These calculated values have been blurred a little, so none is exact

Calculations on the Mg-on-Al substitution adjacent to substitutional C on the O site in corundum (Al2O3) with approximate HSE06 yield an association energy for C_O(+2) + Mg_Al(-1) → C_O–Mg_Al(+1) of 0.86 eV.